Sn₄Pd₄CoZr₄ in P4̄3m, (110)-oriented surface by ML-r2SCAN+rVV10 -> specific surface energy 1.92 J m-2
Y₂Au on top of InAlAs₂(110) by ML-r2SCAN -> interfacial energy γ -1.19 J m-2
Al₀.₃₁₂₅Ga₀.₆₈₇₅As/In₀.₁₈₇₅Ga₀.₈₁₂₅As₀.₆₂₅P₀.₃₇₅ heterostructure on GaAs(001) by ML-HSE06+SOC (remark: this method failed a lab check) -> valence band discontinuity ΔE_v (positive if higher in Al₀.₃₁₂₅Ga₀.₆₈₇₅As) -0.04 eV
Pnma GdAlO3(001) on Amm2 BaTiO3(010), fit 2 by ML-r2SCAN+rVV10 with HSE06 band edges (remark: 4f levels left out) -> valence band discontinuity ΔE_v (positive if higher in GdAlO₃) 0.11 eV
Ru₄CaBa₂O₁₂ in P4/mmm by ML-r2SCAN+U (remark: without LO-TO splitting) -> highest Γ-point phonon frequency 689 cm-1
Zr₂BaKF₁₁ in I4/m by ML-r2SCAN -> high-frequency dielectric constant 2.40
amorphous As25Sb23Hf7Se45 by ML-r2SCAN+rVV10 (remark: a learned potential made the glass) -> formation energy -0.23 eV atom⁻¹
BeSiN2 in P21/m by ML-r2SCAN -> direction-averaged phonon thermal conductivity of the isotopically pure crystal at 300 K from the Boltzmann transport equation with r2SCAN 144 W/(m K)